1. C5H4N2O3S2 (P-1): ML-r2SCAN+rVV10 valence-band hole effective mass 4.8 m0
2. film of trigonal La$_2$O$_3$(01$\bar{1}$1) on NbRuSb(100): ML-r2SCAN+rVV10 (remark: this method failed a lab check) separation work 1.49 J/m^2
3. BeTe(110)/KInTe$_2$(211): ML-r2SCAN+rVV10 with HSE06 band edges valence band lineup (BeTe measured from KInTe$_2$) 0.17 eV
4. Y7GeRh3Au (P21): ML-PBEsol bulk modulus K 79 GPa
5. Sc$_2$O$_3$-doped SiO$_2$ glass (2.6 mol% Sc$_2$O$_3$): ML-r2SCAN (remark: a learned potential made the glass) formation energy E$_f$ -2.95 eV atom⁻¹
6. film of TiC(100) on PdGe(011): ML-r2SCAN+rVV10 (remark: this method failed a lab check) separation work 1.67 J/m^2
7. La$_3$Pt$_8$Al (No. 160): ML-r2SCAN resistivity ρ at 300 K 66 uOhm cm
8. AuZn (No. 221), gold diffusion via vacancies, path: the easiest: ML-r2SCAN on a learned potential's paths migration barrier E$_m$ 0.58 eV
9. Cmcm Sr2Ta2O7(010) on Fdd2 TiP2S6(100): ML-r2SCAN+rVV10 (remark: this method failed a lab check) separation work 0.32 J/m^2
10. B$_2$O$_3$(01$\bar{1}$1) (trigonal boria structure) with an Os(0001) overlayer: ML-r2SCAN+rVV10 (remark: this method failed a lab check) ideal work of separation (W$_{sep}$) 0.54 J/m^2
11. K$_3$Sr$_2$PaTe$_6$ (No. 12), As$_\text{Te}$: ML-HSE06 (remark: further charges may be stable) (0/−) level relative to the valence band maximum 0.81 eV
12. film of In(001) on WSe$_2$(0001): ML-r2SCAN+rVV10 with HSE06 band edges (remark: this method failed a lab check) barrier height Φ$_{Bn}$ 0.49 eV
13. Ti$_4$CN (No. 14): ML-r2SCAN+rVV10 shear modulus 129 GPa
14. diamond(110) covered by YIr: ML-r2SCAN γ$_{int}$ 3.59 J/m^2
15. Y$_2$CuAu$_4$Ge$_3$ (No. 115): ML-r2SCAN E$_f$ -0.52 eV atom⁻¹
16. CaMn$_3$PPd$_3$Rh$_{12}$ (No. 164): ML-PBEsol+SOC resistivity ρ at 300 K 55 uOhm cm